{"formula": "melt-quenched amorphous La0.82Si0.12Hf0.06O1.59", "xc": "ML-r2SCAN+rVV10", "remark": "a learned potential made the glass", "density [g/cm³]": 6.13}
{"formula": "melt-quenched amorphous Si0.73B0.11Ge0.08Mg0.08O1.865", "xc": "ML-r2SCAN+rVV10", "remark": "a learned potential made the glass", "density [g/cm³]": 2.37}
{"formula": "melt-quenched amorphous Ge0.61Ga0.25Al0.14O1.805", "xc": "ML-r2SCAN+rVV10", "remark": "a learned potential made the glass", "density [g/cm³]": 4.10}
{"formula": "amorphous La54Zr19Ta20Al7 oxynitride with 16% N", "xc": "ML-r2SCAN+rVV10", "remark": "a learned potential made the glass", "density [g/cm³]": 6.47}
{"formula": "melt-quenched amorphous Sn0.41P0.33Y0.26O2.035", "xc": "ML-r2SCAN+rVV10", "remark": "a learned potential made the glass", "density [g/cm³]": 4.88}
{"formula": "amorphous Ti84Si16 oxide", "xc": "ML-r2SCAN+rVV10", "remark": "a learned potential made the glass", "density [g/cm³]": 3.60}
{"formula": "melt-quenched amorphous Si0.57Ti0.43O2", "xc": "ML-r2SCAN+rVV10", "remark": "a learned potential made the glass", "density [g/cm³]": 2.74}
{"formula": "melt-quenched amorphous Zr0.71P0.29O2.145", "xc": "ML-r2SCAN+rVV10", "remark": "a learned potential made the glass", "density [g/cm³]": 4.49}
{"formula": "amorphous P41Te12S33Se14", "xc": "ML-r2SCAN+rVV10", "remark": "a learned potential made the glass", "density [g/cm³]": 3.20}
{"formula": "melt-quenched amorphous B0.4Al0.31Zn0.29O1.355", "xc": "ML-r2SCAN+rVV10", "remark": "a learned potential made the glass", "density [g/cm³]": 3.32}
{"formula": "amorphous Al86C10Si4 oxide", "xc": "ML-r2SCAN+rVV10", "remark": "a learned potential made the glass", "density [g/cm³]": 3.13}
{"formula": "amorphous Al55Zr42Hf3 oxide", "xc": "ML-r2SCAN+rVV10", "remark": "a learned potential made the glass", "density [g/cm³]": 4.54}
{"formula": "amorphous Nb57Si29Zr14 oxide", "xc": "ML-r2SCAN+rVV10", "remark": "a learned potential made the glass", "density [g/cm³]": 3.79}
{"formula": "amorphous Ge52Pb30La18 oxide", "xc": "ML-r2SCAN+rVV10", "remark": "a learned potential made the glass", "density [g/cm³]": 5.98}
{"formula": "melt-quenched amorphous Ta0.56Ba0.28Te0.16O2", "xc": "ML-r2SCAN+rVV10", "remark": "a learned potential made the glass", "density [g/cm³]": 6.70}
{"formula": "melt-quenched amorphous Zn0.65Ga0.27W0.08O1.295", "xc": "ML-r2SCAN+rVV10", "remark": "a learned potential made the glass", "density [g/cm³]": 5.68}
{"formula": "amorphous As1Se51Si43Te5", "xc": "ML-r2SCAN+rVV10", "remark": "a learned potential made the glass", "density [g/cm³]": 3.34}
{"formula": "melt-quenched amorphous Hf0.65Sc0.26Ta0.09O1.915", "xc": "ML-r2SCAN+rVV10", "remark": "a learned potential made the glass", "density [g/cm³]": 8.15}
{"formula": "a-B32Ni42W26", "xc": "ML-r²SCAN", "remark": "a learned potential made the glass", "density [g/cm³]": 12.11}
{"formula": "melt-quenched amorphous As15Se49Si36", "xc": "ML-r2SCAN+rVV10", "remark": "a learned potential made the glass", "density [g/cm³]": 3.42}
{"formula": "melt-quenched amorphous Sn0.63P0.37O2.185", "xc": "ML-r2SCAN+rVV10", "remark": "a learned potential made the glass", "density [g/cm³]": 4.87}
{"formula": "a-Ni47Zn53", "xc": "ML-r²SCAN", "remark": "a learned potential made the glass", "density [g/cm³]": 8.38}
{"formula": "melt-quenched amorphous Si0.85Ga0.15O1.925", "xc": "ML-r2SCAN+rVV10", "remark": "a learned potential made the glass", "density [g/cm³]": 2.48}
{"formula": "amorphous Ca35Fe33Al24Si8 oxide", "xc": "ML-r2SCAN+rVV10", "remark": "a learned potential made the glass", "density [g/cm³]": 3.51}
{"formula": "melt-quenched amorphous P0.55B0.23In0.22O2.05", "xc": "ML-r2SCAN+rVV10", "remark": "a learned potential made the glass", "density [g/cm³]": 3.23}
{"formula": "melt-quenched amorphous Te0.65Zr0.35O2", "xc": "ML-r2SCAN+rVV10", "remark": "a learned potential made the glass", "density [g/cm³]": 5.29}
{"formula": "melt-quenched amorphous Ga0.42Zn0.33In0.25O1.335", "xc": "ML-r2SCAN+rVV10", "remark": "a learned potential made the glass", "density [g/cm³]": 5.78}
{"formula": "melt-quenched amorphous Hf0.39Ta0.33Al0.28O2.025", "xc": "ML-r2SCAN+rVV10", "remark": "a learned potential made the glass", "density [g/cm³]": 7.52}
{"formula": "melt-quenched amorphous Ag22Ge51Sb6Ta21", "xc": "ML-r2SCAN+rVV10", "remark": "a learned potential made the glass", "density [g/cm³]": 9.07}
{"formula": "melt-quenched amorphous Al0.55Si0.31Ti0.14O1.725", "xc": "ML-r2SCAN+rVV10", "remark": "a learned potential made the glass", "density [g/cm³]": 2.94}
{"formula": "amorphous S22Se78", "xc": "ML-r2SCAN+rVV10", "remark": "a learned potential made the glass", "density [g/cm³]": 3.73}
{"formula": "amorphous Ge60Ti23Zr9Bi8 oxide", "xc": "ML-r2SCAN+rVV10", "remark": "a learned potential made the glass", "density [g/cm³]": 4.35}